Crystal & Theory & Remark & ΔVt [V] \\
\hline
amorphous SiO2/HfO2 with an oxide layer of 50% Cs and 50% Li & ML-r2SCAN & a learned potential made the glass; this method failed a lab check; the HfO2 is largely crystalline & -1.761 \\